Values estimated by a neural network for possibly hypothetical materials (not first-principles results)

According to ML-r2SCAN+rVV10 with HSE06 band edges, NbP(001) on a tetragonal GeO2(110) substrate, lattice match 2 (remark: this method failed a lab check) has an n-type barrier height of 0.4 eV.